Estimates for ideal, clean interfaces

With ML-predicted r2SCAN+rVV10, we obtain for Nb5Ge3 (110) deposited on YAg (110) a work of separation of 2.81 J/m².